Learned estimates of DFT results (not first-principles results):

* monoclinic Tl$_{2}$ZrSe$_{3}$ (P2$_{1}$/m), Se on the Tl site (Se$_{\mathrm{Tl}}$): ML-DD-RSH-CAM (remark: further charges may be stable) (+/0) level relative to the valence band maximum 0.13 eV
* monoclinic K$_{4}$SnIrS$_{6}$ (Cm): ML-r2SCAN+rVV10 hole effective mass m$_{h}$* 4.3 mₑ
* monoclinic NaMgGeO$_{3}$(OH) (P2$_{1}$): ML-r²SCAN hole effective mass m$_{h}$* 8.5 mₑ
* orthorhombic Ba$_{3}$RuO$_{5}$ (Pnma), (112) facet, from the bulk band edges: ML-HSE06 valence band maximum below the vacuum level 3.37 eV
* Ca3Mg11Al2Pd2Rh3 (C2/m), (001) surface: ML-r²SCAN electron work function 3.32 eV
* orthorhombic CaB$_{4}$O$_{6}$F$_{2}$ (Aea2): ML-r²SCAN electron effective mass m* 0.65 mₑ
* R$\bar{3}$m CuRhO$_{2}$(10$\bar{1}$1) grown on R$\bar{3}$m Bi$_{2}$Te$_{2}$Se(0001), lattice match 2: ML-r2SCAN+rVV10 with HSE06 band edges valence band step from Bi$_{2}$Te$_{2}$Se to CuRhO$_{2}$ -0.37 eV
* Ba2GaSi (Amm2), neutral Ba vacancy, Ba-rich: ML-r²SCAN formation energy E$_{f}$ 1.95 eV
* Au3BiSe3 (R3c): ML-r²SCAN ε$_{∞}$ 11.6
* monoclinic NiIr$_{5}$Ga$_{6}$ (P2/m): ML-r²SCAN formation energy -0.43 eV per atom
* Zr2Cu2Zn15 (R-3m), Cu and Zn on each other's sites, charge: 0: ML-r²SCAN ΔE for site exchange of a nearby atom pair -0.07 eV
* Zr8ON4 (P-4m2), (100) surface: ML-r²SCAN electron work function 2.96 eV